Estimates, from a fitted model

Columns: ML-estimated band gap [eV]; ML-estimated shear modulus μ [gigapascals]; ML-estimated thermal conductivity [W/(m K)]
Cs2In3AgSe6 is 1.8 11 0.493
Cu0.995Ga0.005O is 1.5 34 7.3
KGdGa2 is 0.58 20 4.99
Sn3PtSe8 is 1.1 21 2.49
Ba0.8Ca0.2O is 4.2 40 1.45
Rb2Zn6S7 is 3.5 21 1.95
LiNW2O8 is 3.3 29 1.77
CuBiBrO2 is 1.6 24 1.71